## triclinic Cl2 Fe2 I6 Na3 (space group P-1)
ML-HSE06 results
estimated band gap: 1.68 eV